Estimated by a model fitted to DFT

ML-estimated r²SCAN+rVV10 gives hexagonal Ti2AlC (0001)/cubic LaPt2 (111) a work of separation of 3.31 J/m².

ML-estimated r²SCAN+rVV10 predicts that cubic TmTl (110)/tetragonal PdHg (110) has a work of separation of 2.23 J/m².

ML-estimated r²SCAN+rVV10 gives hexagonal CaAgP (0001)/rhombohedral Ba2NF (01-12) a work of separation of 1.23 J/m².

ML-estimated r²SCAN+rVV10 predicts that cubic PtP2 (100)/orthorhombic CsPbBr3 (010) has a work of separation of 0.6 J/m².

ML-estimated r²SCAN+rVV10 predicts that Pm-3m TiTc(100) on P42/mnm GeO2(100) (remark: this method failed a lab check: work of separation) has a work of separation of 3.93 J/m².

ML-estimated r²SCAN+rVV10 gives cubic TlCl (100)/cubic CsPbF3 (100) a work of separation of 0.29 J/m².

ML-estimated r²SCAN+rVV10 gives cubic ZrMo2 (111)/trigonal CaI2 (0001) (remark: this method failed a lab check: work of separation) a work of separation of 0.49 J/m².

ML-estimated r²SCAN+rVV10 gives tetragonal RuO2 (110)/tetragonal Mo3B2 (100) a work of separation of 4.32 J/m².

ML-estimated r²SCAN+rVV10 gives hexagonal MoTe2 (0001)/tetragonal ZnF2 (110) a work of separation of 0.29 J/m².

ML-estimated r²SCAN+rVV10 gives P6422 TaSi2(0001) on I4/mmm Na2HgO2(110) (remark: this method failed a lab check: work of separation) a work of separation of 2.32 J/m².

ML-estimated r²SCAN+rVV10 predicts that cubic GaSb (110)/cubic ScPdSb (110) has a work of separation of 1.88 J/m².

ML-estimated r²SCAN+rVV10 predicts that P4/mmm CuAu(001) on P63mc CdS(10-10) (remark: this method failed a lab check: work of separation) has a work of separation of 1.56 J/m².

ML-estimated r²SCAN+rVV10 predicts that I-42m Cu2ZnGeS4(001) on R-3m BaTiF6(10-10) has a work of separation of 0.27 J/m².

ML-estimated r²SCAN+rVV10 predicts that P4/mmm NbIr(101) on P212121 BeO2H2(101) (remark: this method failed a lab check: work of separation) has a work of separation of 1.05 J/m².

ML-estimated r²SCAN+rVV10 gives Fm-3m Pt(100) on Pm-3m PrB6(111) a work of separation of 3.44 J/m².

ML-estimated r²SCAN+rVV10 gives cubic K (110)/rhombohedral Sb (0001) a work of separation of 0.66 J/m².

ML-estimated r²SCAN+rVV10 gives cubic ScNi2 (111)/hexagonal MgB2 (0001) a work of separation of 4.83 J/m².

ML-estimated r²SCAN+rVV10 gives rhombohedral Pt3Te4 (0001)/hexagonal ThNi2 (0001) a work of separation of 2.41 J/m².

ML-estimated r²SCAN+rVV10 gives orthorhombic Hf3AlN (021)/monoclinic MgGeO3 (110) (remark: this method failed a lab check: work of separation) a work of separation of 1.94 J/m².

ML-estimated r²SCAN+rVV10 gives cubic Ir (100)/trigonal Pr2O2S (01-11) (remark: this method failed a lab check: work of separation) a work of separation of 1.95 J/m².

ML-estimated r²SCAN+rVV10 gives tetragonal W5Si3 (100)/tetragonal TaP (001) a work of separation of 4.64 J/m².

ML-estimated r²SCAN+rVV10 gives hexagonal MgTe (11-20)/tetragonal Sr2TiO4 (001) a work of separation of 0.73 J/m².

ML-estimated r²SCAN+rVV10 gives Fm-3m HfN(100) on I4/mcm Ta2Si(211) a work of separation of 2.76 J/m².

ML-estimated r²SCAN+rVV10 predicts that rhombohedral Bi4Se3 (0001)/cubic V3Ge (111) has a work of separation of 2.88 J/m².